Correction: the ML-estimated bandgap of ZrS0.5O0.5Se is 2.1 electron volts.

Correction: the ML-estimated bandgap of cubic Cu2AlNbO6 [Fm-3m, no. 225] is 3.3 electron volts.